NdPt in P-4c2, (111) surface | ML-r2SCAN meta-GGA | surface energy per unit area 1.06 J m-2
Fe4SrSb12 in Im-3, #204, (411)-oriented surface | ML-r2SCAN meta-GGA | surface energy per unit area 0.76 J m-2
Sc2GeSe5 in Pmm2, #25, (110)-oriented surface | ML-r²SCAN+rVV10 | surface energy per unit area 0.45 J m-2
Al3Au4Cu2 in C2/c, #15, (22-1)-oriented surface | ML-r2SCAN meta-GGA | surface energy per unit area 1.08 J m-2
NbNa3Te4 in I-43m, #217, (100)-oriented surface | ML-r²SCAN+rVV10 | surface energy per unit area 0.31 J m-2
ZnTeO2F2 in Cmcm, #63, (111)-oriented surface | ML-r2SCAN meta-GGA | surface energy per unit area 0.45 J m-2
Hf4AlCu in Cmmm, (100) surface | ML-DFT (PBEsol) | surface energy per unit area 2.06 J m-2
Sn5Cs5Sb3P2 in P6_3mc, #186, (0001)-oriented surface | ML-r2SCAN meta-GGA | surface energy per unit area 0.22 J m-2
AgFeAlMg4LiO8 in C2/m, #12, (001)-oriented surface | ML-r²SCAN+rVV10 | surface energy per unit area 1.33 J m-2
HfK2I6 in Fm-3m, #225, (111)-oriented surface | ML-r²SCAN+rVV10 | surface energy per unit area 0.14 J m-2
BaLiY2V2Ga4 in Pm, (10-1) surface | ML-r2SCAN meta-GGA | surface energy per unit area 0.86 J m-2
S9Te3 in R3, #146, (3-2-12)-oriented surface | ML-r²SCAN+rVV10 | surface energy per unit area 0.19 J m-2
Al2ScTi4CN2 in R3m, #160, (10-11)-oriented surface | ML-r2SCAN meta-GGA | surface energy per unit area 2.10 J m-2
Sc6Co6Mn4CrV in Pm, #6, (001)-oriented surface | ML-r2SCAN meta-GGA | surface energy per unit area 1.84 J m-2
Ga2Ni3Nb in P4/mmm, #123, (001)-oriented surface | ML-r2SCAN meta-GGA | surface energy per unit area 2.05 J m-2
KNaMg2H2F4 in P4/mmm, (001) surface | ML-r²SCAN+rVV10 | surface energy per unit area 0.59 J m-2
CsTaTe2 in R-3m, (10-17) surface | ML-r²SCAN+rVV10 | surface energy per unit area 0.27 J m-2
UAu2Ga in Fm-3m, (111) surface | ML-r2SCAN meta-GGA | surface energy per unit area 1.11 J m-2
Rh3GaSr8O16 in I-42m, #121, (102)-oriented surface | ML-r2SCAN meta-GGA | surface energy per unit area 1.17 J m-2
Ta3KO8 in C2/c, #15, (110)-oriented surface | ML-r2SCAN meta-GGA | surface energy per unit area 0.85 J m-2
AuSb2 in P6_222, #180, (10-10)-oriented surface | ML-r2SCAN meta-GGA | surface energy per unit area 0.40 J m-2
Zn5Pt2 in Ibam, (110) surface | ML-r2SCAN meta-GGA | surface energy per unit area 1.05 J m-2
InPt3Ge5 in C2/c, #15, (110)-oriented surface | ML-r2SCAN meta-GGA | surface energy per unit area 0.80 J m-2
SnCuYAs in P4/nmm, #129, (001)-oriented surface | ML-r²SCAN+rVV10 | surface energy per unit area 1.18 J m-2
Au4Y4Ba in Immm, #71, (011)-oriented surface | ML-DFT (PBEsol) | surface energy per unit area 0.87 J m-2
Ta2CdO6 in C2/c, #15, (10-1)-oriented surface | ML-r2SCAN meta-GGA | surface energy per unit area 0.99 J m-2
GaGe3C3N in R3m, (11-20) surface | ML-r2SCAN meta-GGA | surface energy per unit area 2.38 J m-2
TaAcON2 in Ima2, #46, (100)-oriented surface | ML-r²SCAN+rVV10 | surface energy per unit area 1.77 J m-2
Ca2Rh2In in C2/c, (20-1) surface | ML-r²SCAN+rVV10 | surface energy per unit area 1.18 J m-2
Ga6Co6Mn4CrIn in Pm, #6, (010)-oriented surface | ML-r2SCAN meta-GGA | surface energy per unit area 1.52 J m-2
Cd3Mg8CaS12 in P1, #1, (-132)-oriented surface | ML-r2SCAN meta-GGA | surface energy per unit area 0.58 J m-2
GdTi3Ni3Pt3 in P-31m, (10-11) surface | ML-r2SCAN meta-GGA | surface energy per unit area 1.87 J m-2